crystal & functional & remark & mass density [g/cm³] \\
\hline
a-Al0.58Sr0.25Ca0.17O1.07N0.15 & ML-r²SCAN+rVV10 & a learned potential made the glass & 3.4 \\
amorphous SiO2/MgO-doped TiO2 (14 mol% SiO2 and 5 mol% MgO) & ML-r²SCAN+rVV10 & a learned potential made the glass & 3.6 \\